Estimates for ideal, clean interfaces

Formula; Functional; Remark; Work of separation [J m-2]
PdCoO2(01-12) [R-3m]/PdSe2(001) [Pbca]; ML-estimated r²SCAN+rVV10; this method failed a lab check: work of separation; 0.87
TaNi3(010) [Pmmn]/Ti2O3(0001) [R-3c]; ML-estimated r²SCAN+rVV10; -; 2.82
Mo3Te4(01-12) [R-3]/BaSnO3(110) [Pm-3m]; ML-estimated r²SCAN+rVV10; this method failed a lab check: work of separation; 0.76
Rb2ZnCl4(001) [Pnma]/BaCl2(100) [Pnma]; ML-estimated r²SCAN+rVV10; -; 0.33